* LaSc2In2 (space group P4/mbm): ML-r2SCAN maximum plasma frequency 3.87 eV
* tetragonal Au3Al2Sn (space group I4/m, no. 87): ML-r2SCAN maximum plasma frequency 6.64 eV